ML-G0W0 with spin-orbit coupling gives SrNi2P3 (space group P21/c) an estimated band gap of 0.4 eV.
ML-HSE06 predicts that GaInLa6Se4 (space group P4/mmm) has an estimated band gap of 0.0 eV.
ML-HSE06 gives Zn2Te2As2S3 (space group P-1) an estimated band gap of 1.5 eV.
ML-HSE06 predicts that ScInN2 (space group P41212) has an estimated band gap of 2.5 eV.
ML-HSE06 gives Mn2RaO3 (space group Ibam) an estimated band gap of 2.4 eV.
ML-HSE06 predicts that InLa3SiTe7 (space group C2) has an estimated band gap of 1.2 eV.
ML-HSE06 gives Cs4Hg2PoSe (space group R-3m) an estimated band gap of 2.2 eV.
ML-HSE06 predicts that CuHfSe3 (space group Pnma) has an estimated band gap of 0.0 eV.